Machine-learning estimates, not calculations

2H-MoS2 [P63/mmc], Be on Mo's site next to Mn on Mo's site by ML-predicted HSE06 hybrid DFT -> binding energy (positive if they attract) (between neutral defects) 0.78 eV
baddeleyite (ZrO2), Cd–Sr complex (CdZr–SrZr) by ML-estimated HSE06 hybrid DFT -> binding energy (positive if they attract) (Cd_Zr(0) + Sr_Zr(0) → Cd_Zr–Sr_Zr(0)) 1.04 eV
α-Al2O3 [R-3c], Cl–Cu complex (Cl_O–Cu_i) by surrogate HSE06 hybrid DFT -> binding energy (positive if they attract) (Cl_O(+1) + Cu_i(+1) → Cl_O–Cu_i(+2)) -0.01 eV
zinc blende GaSb [F-43m], B–Ga complex (BGa–GaSb) by ML-estimated HSE06 hybrid DFT -> binding energy (positive if they attract) (Fermi level at the valence band's top) 0.16 eV
diamond cubic Si [Fd-3m], interstitial Cu next to interstitial F by ML-HSE06 hybrid DFT -> binding energy (positive if they attract) (Cu_i(+1) + F_i(-1) → Cu_i–F_i(0)) 0.86 eV
Ge-I, Ge–Li complex (Ge_i–Li_i) by ML-estimated HSE06 hybrid DFT -> binding energy (positive if they attract) (between neutral defects) 0.56 eV
beta-Si3N4, Ca–Ge complex (CaSi–GeSi) by surrogate HSE06 hybrid DFT -> binding energy (positive if they attract) (Ca_Si(-1) + Ge_Si(0) → Ca_Si–Ge_Si(-1)) 0.09 eV
zinc blende GaP [F-43m], Si-for-Ga substitution complexed with vanadium at an interstitial site by estimated HSE06 hybrid DFT -> binding energy (positive if they attract) (Si_Ga(+1) + vanadium_i(0) → Si_Ga–vanadium_i(+1)) 0.22 eV